tetragonal CaEu2YCo in P4/mmm; ML-DFT (r2SCAN); ρλ product along the least favorable axis 38.5 ×10⁻¹⁶ Ω m²
orthorhombic La8PdAu2 in Fmm2; ML-DFT (r2SCAN); ρλ product along the least favorable axis 35.3 ×10⁻¹⁶ Ω m²